{"formula": "GaPO3Se", "sg": "P1", "xc": "ML-r²SCAN", "largest longitudinal piezoelectric stress constant [C m⁻²]": 0.37}
{"formula": "Cu2CdSnSe4 (copper cadmium tin selenide)", "sg": "I-4", "case": "at T = 300 K", "xc": "ML-r²SCAN", "phonon thermal conductivity for a grain size of 100 nm [W/mK]": 1.98}
{"formula": "Cr2Al6BaSbO16", "sg": "P2_1/c", "xc": "ML-r2SCAN+U", "net magnetization [μB per atom]": 0.134}
{"formula": "VTc(110) on Ca4Sb2O(001)", "xc": "ML-r2SCAN+rVV10", "shortest interfacial contact distance [Å]": 2.77}
{"formula": "Ti4Si2AgH2N9", "sg": "P-1", "xc": "ML-r2SCAN+rVV10", "zero-point energy (ZPE) [meV/atom]": 109}
{"formula": "C13H16ClNOS", "sg": "P-1", "xc": "ML-r2SCAN and r2SCAN+rVV10", "highest longitudinal-optic (LO) polar mode frequency [cm-1]": 3319}
{"formula": "BaCaSn2Mg", "sg": "I4mm", "xc": "ML-r²SCAN", "energy of the lowest-lying plasmon [eV]": 11.0}
{"formula": "PuNiAcO6", "sg": "P312", "xc": "ML-r2SCAN+U", "predicted direct gap Eg^dir [eV]": 1.50}